Surrogate-model predictions

ML-estimated r2SCAN+rVV10 predicts that Fe₃Al(100) on an InN(10-10) substrate (remark: this method failed a lab check: work of separation) has a work of separation of 2.55 J/m².
ML-estimated r2SCAN+rVV10 predicts that I4/mcm CuAl2(110) on P4/mbm Nb3B2(111) has a work of separation of 3.86 J/m².
ML-estimated r2SCAN+rVV10 predicts that Ag₃Sn(021) on a cubic GaN(110) substrate (remark: this method failed a lab check: work of separation) has a work of separation of 1.23 J/m².
ML-estimated r2SCAN+rVV10 gives Pm-3m MgAg(100) on Fm-3m NiSi2(111) a work of separation of 2.04 J/m².
ML-estimated r2SCAN+rVV10 gives Rb₂PtS₂(001) on a RbCl(100) substrate a work of separation of 0.31 J/m².
ML-estimated r2SCAN+rVV10 predicts that TiW(111) [bcc (111)] on a MoB₂(10-14) substrate has a work of separation of 4.4 J/m².
ML-estimated r2SCAN+rVV10 predicts that FeAl₆(100) on a HfS₃(001) substrate (remark: this method failed a lab check: work of separation) has a work of separation of 1.17 J/m².
ML-estimated r2SCAN+rVV10 predicts that Li(100) on a HfGeO₄(001) substrate (remark: this method failed a lab check: work of separation) has a work of separation of 2.51 J/m².
ML-estimated r2SCAN+rVV10 gives Al(111) on a PbI₂(0001) substrate (remark: this method failed a lab check: work of separation) a work of separation of 0.26 J/m².
ML-estimated r2SCAN+rVV10 gives Pnma ScAlO3(001) on R-3m RbLaS2(0001) a work of separation of 0.23 J/m².
ML-estimated r2SCAN+rVV10 gives Pd₄S(110) on a VIr₃(110) substrate a work of separation of 4.81 J/m².
ML-estimated r2SCAN+rVV10 predicts that Li(100) on a SrMg(110) substrate has a work of separation of 0.94 J/m².